Properties predicted by machine learning for possibly hypothetical materials (not first-principles results):

compound; method; density [g/cm3]
melt-quenched amorphous MgLaScOxNy (Mg:La:Sc = 58:25:17, O:N = 89:11); an ML model of a learned potential; 4.21
melt-quenched amorphous Si₀.₇₃Ta₀.₁₉Y₀.₀₈O₂.₀₅₅; an ML model of a learned potential; 3.35
melt-quenched amorphous As₈Ga₂₀Se₂₀Te₅₂; an ML model of a learned potential; 5.19
amorphous Sr52Si41Sc7 oxynitride with 30% N; an ML model of a learned potential; 3.83
melt-quenched amorphous Ge₇Sb₅Se₄₆Te₄₂; an ML model of a learned potential; 4.99
melt-quenched amorphous Al₀.₆₉Mg₀.₂₁La₀.₀₈Si₀.₀₂O₁.₄₀₅; an ML model of a learned potential; 3.28
melt-quenched amorphous As₁₉Ge₁₁Se₄₇Si₈Te₁₅; an ML model of a learned potential; 4.16
amorphous Ge74Al26 oxide; an ML model of a learned potential; 3.17